{"formula": "Mg₂Zn₂Si₄NO", "sg": "R3m, #160", "case": "neutral Si vacancy (VSi), Si-rich", "xc": "ML-PBEsol", "formation enthalpy [eV]": 0.88}
{"formula": "Si₈Ge₄IrPd₉Rh₂", "sg": "Pm, #6", "xc": "ML-r2SCAN", "bulk resistivity at room temperature [μΩ cm]": 31.6}
{"formula": "amorphous B56Ti44 oxide", "xc": "ML-r2SCAN+rVV10", "remark": "a learned potential made the glass", "energy of formation from the elements [eV per atom]": -2.85}
{"formula": "RbFePaO6", "sg": "P1", "xc": "ML-r2SCAN+U", "electron effective mass [mₑ]": 11.0}